Q: What does ML-r2SCAN+U give for Ba3Fe2Co2Ru2Pb4O17 (C2/m)?
A: The hole mass is 2.90 m_0.